Estimates from a network trained on simulations:

At the ML model of a dielectric-dependent hybrid + SOC level, β-Al0.25In0.5Ga1.25O3/β-Al0.75In0.25GaO3 on β-In0.25Ga1.75O3(010) (remark: this method failed a lab check) shows a hole barrier from β-Al0.25In0.5Ga1.25O3 into β-Al0.75In0.25GaO3 of 0.09 eV.